Estimated by a model fitted to DFT

Task: estimate the ML-HSE06 result for the nearest-neighbour pair of the Li interstitial and O at an interstitial site in diamond-cubic Ge.
Answer: binding energy for Li_i(+1) + O_i(0) → Li_i–O_i(+1) 0.38 eV

Q: What does surrogate HSE06 give for Sr in place of one Ga atom beside a Be atom occupying a Ga site in wurtzite GaN (remark: shallow levels aren't counted)?
A: The -1/-2 level relative to the VBM is 1.58 eV.

Task: estimate the ML-estimated HSE06 result for one Cl atom in an interstitial position paired with a single Ni interstitial at nearest-neighbour distance in rutile TiO2 (remark: shallow levels aren't counted).
Answer: CBM-referenced depth of ε(0/-1) 0.54 eV

Task: estimate the ML-predicted r2SCAN result for interstitially diffusing N in charge state -3 in SiC (space group P63mc) (4H).
Answer: migration enthalpy 2.57 eV

Task: estimate the ML-estimated HSE06 result for Sn occupying one Al site immediately neighbouring substitutional Hf on the Al site in wurtzite AlN (remark: shallow levels aren't counted).
Answer: thermodynamic 0/-1 level above the valence band 4.88 eV

Task: estimate the estimated HSE06 result for Ge substituting for Sc next to a Co atom at an interstitial site in C-type Sc2O3.
Answer: fixed-charge binding energy for Ge_Sc(+1) + Co_i(+2) → Ge_Sc–Co_i(+3) -0.14 eV

Q: What does surrogate HSE06 give for interstitially diffusing Cr with charge +2 in InP (zinc-blende)?
A: The long-range migration barrier is 1.02 eV.

Q: What does surrogate HSE06 give for the P_O-W_Zr complex in monoclinic ZrO2?
A: The complex binding energy, P_O(-1) + W_Zr(+2) → P_O–W_Zr(+1) is 1.52 eV.

Q: What does ML-estimated HSE06 give for a vacancy of Cd next to interstitial Cu in cubic CdTe (remark: shallow levels aren't counted)?
A: The depth of the +1/-1 level below the CBM is 1.24 eV.

Q: What does ML-estimated HSE06 give for the Br_O-P_La complex in rhombohedral LaAlO3?
A: The binding energy (Fermi level at mid-gap) is 0.58 eV.

Task: estimate the ML-predicted HSE06 result for the F_i-Mn_i complex in bulk 2H-WSe2.
Answer: pair binding energy at total charge +1 0.83 eV

Task: estimate the ML-r2SCAN result for P-site Br with an adjacent P vacancy, q = +3 in zinc-blende GaP.
Answer: migration barrier 2.58 eV